- NaNdS2O8 (010) surface (P-1): ML-RPBE CO adsorption energy (RPBE) -0.24 eV
- Y(0001) contact to 1L WSSe (Se side down): ML-r2SCAN+rVV10 with HSE06 band edges (remark: this method failed a lab check) electron injection barrier 0.64 eV
- bcc Na(100)/cubic GaAs(100) contact: ML-r2SCAN+rVV10 with HSE06 band edges (remark: this method failed a lab check) electron injection barrier 0.58 eV
- amorphous Si68Ca32 oxynitride with 62% N: ML-r2SCAN meta-GGA (remark: a learned potential made the glass) static dielectric constant 10.2
- orthorhombic PtGe2(010)/rock-salt LiI(110) contact: ML-r2SCAN+rVV10 with HSE06 band edges (remark: this method failed a lab check) electron injection barrier 2.77 eV
- ZnAlON (Pmc21): ML-r2SCAN meta-GGA electronic dielectric constant 4.20
- Si0.5Al0.41Y0.09OxNy glass (N/(N+O) = 0.07): ML-r2SCAN meta-GGA (remark: a learned potential made the glass) predicted electronic gap counting tail states 3.99 eV
- C15 YNi2(100) on cubic CrN(100): ML-r2SCAN+rVV10 (remark: this method failed a lab check) interfacial work of separation 2.66 J/m2
- Rh9Zn9Mn4La2 (Pnma): ML-r2SCAN meta-GGA predicted energy band gap 0.00 eV
- monoclinic As2Te3(001)/monoclinic La2Si2O7(011) junction, fit 2: ML-r2SCAN+rVV10 with HSE06 band edges valence band offset ΔEv (positive if lower in the substrate) 1.99 eV
- BeNaP (P6_3/mmc): ML-r2SCAN meta-GGA bulk elastic modulus 56 GPa
- ZnGdPO (R-3m), lithium substitutional on zinc (Li_Zn): ML-HSE06 hybrid DFT (remark: further charges may be stable) (0/−1) level relative to the valence band maximum 0.00 eV